rhombohedral VBO₃ (space group R3̄c) | ML-HSE | refractive index: 2.01
HfZrTi2P2 (space group I4mm) | ML-r²SCAN | elastic constant (C66): 152.5 GPa
tetragonal GdOI (space group P4/nmm) | ML-r²SCAN+rVV10 | elastic constant (C44): 12.5 GPa
monoclinic MnCd₂Sn₂PbF₁₈ (space group Cm) | ML-HSE | predicted least direct gap: 3.65 eV
tetragonal BaSrCaAl₃Pt₄ (space group P4̄m2) | ML-r²SCAN | mean interband ε2 from 800 to 2500 nm: 30.6
Tl6V5Au5 (space group I4/mmm) | ML-r²SCAN | resistivity times mean free path: 27.1 ×10⁻¹⁶ Ω m²
tetragonal Ba₂SrHf₂O₇ (space group I4/mmm) | ML-r²SCAN | distance to the next conduction band: 0.03 eV
Y2Rh3Sn5 (space group I4/mmm) | ML-r²SCAN | reflectance (450 nm): 46.1 %